ML estimates for known or invented materials.

According to ML-r2SCAN+rVV10, C₇H₁₆N₂O₄S [P-1] has a hole effective mass of 13.3 mₑ.

At the ML-r²SCAN level, B₅BaNO₇ [P2₁] shows a hole effective mass of 7.7 mₑ.